Surrogate-model predictions

{"compound": "α-quartz SiO2", "system": "nearest-neighbor pair of Sb at a Si site and P at a Si site", "method": "ML-estimated HSE06", "complex binding energy for total charge +2 [eV]": -0.9}
{"compound": "bixbyite In2O3", "system": "substitutional sulfur on the oxygen sublattice next to zinc in place of one indium atom", "method": "estimated HSE06", "binding energy (positive if they attract) (S_O(+2) + Zn_In(-1) → S_O–Zn_In(+1)) [eV]": 1.71}
{"compound": "tetragonal SrTiO3", "space_group": "I4/mcm", "system": "complex of substitutional Al on the Sr sublattice and a K_i interstitial", "method": "surrogate HSE06", "binding energy (positive if they attract) (Al_Sr(0) + K_i(+1) → Al_Sr–K_i(+1)) [eV]": 0.22}
{"compound": "diamond-cubic Ge", "system": "nearest-neighbour pair of Zn occupying one Ge site and Zn substituting for Ge", "method": "estimated HSE06", "binding energy of the complex formed via Zn_Ge(-2) + Zn_Ge(-2) → Zn_Ge–Zn_Ge(-4) [eV]": -1.45}